# Machine-learning estimates for known or invented materials

Formula & Space group & Functional & Spectral reflectance R(λ) at 550 nm [%] \\
\hline
ZrPtAu & I4mm, no. 107 & ML-r²SCAN & 44.8 \\